Values estimated by a neural network for materials that may not exist

[ML-hybrid DFT (HSE06)] (100)-oriented triclinic WDy2O6 surface (P-1), from the bulk band edges (remark: 4f levels left out): valence band maximum below the vacuum level = 7.43 eV